Estimated by a model fitted to DFT

At the ML-HSE06 level, an extra Na atom between lattice sites and the W_Ga substitutional defect side by side in wurtzite GaN shows a binding energy for W_Ga(+3) + Na_i(+1) → W_Ga–Na_i(+4) of -1.37 eV.

According to estimated HSE06, the P_Si-Cu_i complex in diamond cubic Si (remark: shallow levels aren't counted) has a ε(+1/0) measured down from the conduction band edge of 0.4 eV.

At the ML-predicted HSE06 level, the 1NN complex of a single Mn interstitial with Ga at a site normally held by Zr in Hf0.5Zr0.5O2 in hafnia's polar orthorhombic form, with Hf and Zr in alternate (001) planes (remark: shallow levels aren't counted) shows a transition level above valence band (-1/-2) of 4.7 eV.

At the estimated r2SCAN level, the Sr_C-V_C pair in charge state +2 in SiC (3C) shows a migration barrier of 5.22 eV.